Surrogate-model predictions

Compound & Symmetry & System & Theory & Remark & Result \\
\hline
low quartz (SiO2) & - & Na on Si's site next to P on Si's site & ML-estimated HSE06 & shallow levels aren't counted & thermodynamic charge transition level (+1/0) from the valence band 1.28 eV \\
β-Ga2O3 & - & nearest-neighbor pair of silicon substituting for gallium and a Mo_Ga substitution & surrogate HSE06 & shallow levels aren't counted & transition level for +3/+2 relative to the VBM 1.78 eV \\
wurtzite GaN & P63mc & complex of Sn in place of one Ga atom and Ta substituting for Ga & estimated HSE06 & shallow levels aren't counted & transition level for +3/+2 relative to the VBM 2.03 eV \\
α-aluminium oxide & R-3c, No. 167 & vanadium interstitial defect complexed with a Fe-on-Al substitution & ML-DFT-HSE06 & shallow levels aren't counted & (+1/0) donor level above the valence band 4.41 eV \\
zinc-blende ZnSe & - & complex of substitutional zirconium on the zinc sublattice and a hydrogen interstitial & ML-estimated HSE06 & shallow levels aren't counted & +3/+1 level relative to the VBM 0.65 eV \\
monoclinic HfO2 & P21/c & Ta at a site normally held by Hf in the first coordination shell of one As atom in place of a host O atom & ML-HSE06 & shallow levels aren't counted & transition level for +4/+3 relative to the VBM 1.83 eV \\
3C-SiC & - & Ge_C substitutional defect adjacent to Be occupying one Si site & ML-estimated HSE06 & shallow levels aren't counted & location of ε(0/-1) above the valence band edge 1.12 eV \\
cubic InP & F-43m & nearest-neighbour configuration of the Ga-on-P substitution and one Be atom in place of a host In atom & ML-estimated HSE06 & shallow levels aren't counted & -1/-2 level, VBM-referenced 1.29 eV \\